Surrogate-model predictions for real and hypothetical materials (not simulated directly)

[ML-r²SCAN] GaP(001) with a LaPd5 overlayer: interface energy = -0.12 J/m²
[ML-r2SCAN with HSE06 band edges] In2CuLiO4 (space group P-6m2), Mg_Cu defect (remark: further charges may be stable): transition level above valence band (+1/0) = 1.61 eV
[ML-r²SCAN] glassy Co0.69Fe0.13Zr0.03P0.15 (remark: a learned potential made the glass; the modulus is about 15% above a fully relaxed glass's): Young's modulus = 158 GPa
[ML-r²SCAN] Ga11La5 (space group Imm2): formation energy = -0.73 eV per atom
[ML-r²SCAN] Ga3CuMg2 (space group Cmcm), neutral V_Ga defect, Ga-rich limit: formation energy = 0.36 eV
[ML-r²SCAN] Sc2OSe2 (space group Pnma), (101)-oriented surface, from the bulk band edges: ionization energy = 5.98 eV
[ML-r2SCAN+rVV10 with HSE06 band edges] Y2SiO5(001)/AgMg(110) interface: electron barrier = 2.36 eV
[ML-HSE06 on a learned potential's paths] Sn3PbTe4 (space group Pm-3m), Sn vacancy (V_Sn) diffusion, ion charge: 2, path: the easiest: migration barrier = 1.29 eV